| Crystal | Symmetry | Method | Remark | Result |
|---|---|---|---|---|
| La3In2Sn2IrPt | Pm | ML-r2SCAN meta-GGA | - | least unscreened plasma energy over polarisations 2.3 eV |
| GeInO4Y | P21 | ML-r2SCAN+rVV10 shifted to the HSE06 gap | - | efficiency of an ideal solar cell 0.5 μm thick by direct absorption 2 % |
| Bi2CaIrO8 | Cmmm | ML-r2SCAN meta-GGA | - | elastic constant (C66) 18 GPa |
| Th5GeSe4 | I4/m | ML-r2SCAN meta-GGA | - | density 10 g/cm³ |
| Ba4CuS2 | P41 | ML-r2SCAN meta-GGA | - | interband ε2 (1.5 eV) 5.8 |
| GeIrTiZn | I-4m2 | ML-r2SCAN meta-GGA | probably metallic, and in good metals electrons carry most of the heat | minimum lattice thermal conductivity 0.80 W/(m K) |
| Ca2LaO6Ta | C2/m | ML-r2SCAN meta-GGA | - | hole density of states mass 3.9 m_e |
| C2Cr4InIr | P-6m2 | ML-r2SCAN meta-GGA | - | interband ε2 (1.25 eV) 37 |